ML estimates for real and hypothetical materials (not simulated directly).

With ML-r²SCAN, we obtain for Ti$_4$Zr$_3$Ca$_6$LiSb$_{12}$As (space group P2/m) a stiffness coefficient c$_{11}$ of 103 GPa. With ML-r²SCAN, we obtain for Y5HfP6 (space group C2/m) a stiffness coefficient c$_{11}$ of 192 GPa. Calculations on MnW$_3$Si$_4$ (space group R-3m) with ML-r²SCAN yield a stiffness coefficient c$_{11}$ of 427 GPa. With ML-r²SCAN, we obtain for Al$_3$AgTi$_2$ (space group R-3m) a stiffness coefficient c$_{11}$ of 224 GPa. Calculations on ZnAuHf (space group P6$_3$mc) with ML-r²SCAN yield a stiffness coefficient c$_{11}$ of 246 GPa. With ML-r2SCAN+rVV10, we obtain for Ba3CeCrS6 (space group R-3c) a stiffness coefficient c$_{11}$ of 88 GPa. With ML-r2SCAN+rVV10, we obtain for U$_4$SiSe$_2$Te (space group P2/m) a stiffness coefficient c$_{11}$ of 113 GPa. Calculations on UMn2Cu2 (space group I4/mmm) with ML-r²SCAN yield a stiffness coefficient c$_{11}$ of 146 GPa. With ML-r²SCAN, we obtain for SrCaNiSn6Bi6Rh (space group R-3m) a stiffness coefficient c$_{11}$ of 86 GPa. With ML-r²SCAN, we obtain for Cu$_2$Ni$_2$La (space group I4/mmm) a stiffness coefficient c$_{11}$ of 156 GPa. With ML-r²SCAN, we obtain for AlPd$_4$Ir$_3$ (space group I4/mmm) a stiffness coefficient c$_{11}$ of 357 GPa. Calculations on VInCu$_6$ (space group Pmm2) with ML-r²SCAN yield a stiffness coefficient c$_{11}$ of 235 GPa. Calculations on OsRuCa$_2$O$_6$ (space group P2$_1$/m) with ML-r²SCAN yield a stiffness coefficient c$_{11}$ of 306 GPa. Calculations on Nb$_3$W$_2$O$_8$ (space group P-1) with ML-r2SCAN+U yield a stiffness coefficient c$_{11}$ of 291 GPa. Calculations on In$_{32}$As$_2$Se$_{10}$S$_{35}$ (space group P-3m1) with ML-r2SCAN+rVV10 and r2SCAN yield a stiffness coefficient c$_{11}$ of 85 GPa. With ML-r²SCAN, we obtain for Li$_2$Zn$_3$Se$_4$O$_{12}$ (space group C2/c) a stiffness coefficient c$_{11}$ of 73 GPa. Calculations on V6Cr5Co (space group Immm) with ML-r²SCAN yield a stiffness coefficient c$_{11}$ of 275 GPa. Calculations on ZrTi$_4$Sb$_7$Ir$_{20}$Rh$_5$ (space group Cmmm) with ML-r²SCAN yield a stiffness coefficient c$_{11}$ of 375 GPa. Calculations on YMgAlGe2 (space group P3m1) with ML-r²SCAN yield a stiffness coefficient c$_{11}$ of 147 GPa. With ML-r²SCAN, we obtain for K2MnSe2 (space group Cmc21) a stiffness coefficient c$_{11}$ of 50 GPa. Calculations on SnGaSrSb$_3$P$_2$O$_{14}$ (space group C2/m) with ML-r²SCAN yield a stiffness coefficient c$_{11}$ of 96 GPa. Calculations on CaLa$_8$Te$_7$PtSe (space group P2/m) with ML-r2SCAN+rVV10 yield a stiffness coefficient c$_{11}$ of 89 GPa. Calculations on Ca$_2$Lu$_5$Sb$_2$Ru$_2$Au$_2$ (space group C2/m) with ML-r²SCAN yield a stiffness coefficient c$_{11}$ of 121 GPa. With ML-r²SCAN, we obtain for Zn4BSb12 (space group Im-3) a stiffness coefficient c$_{11}$ of 89 GPa.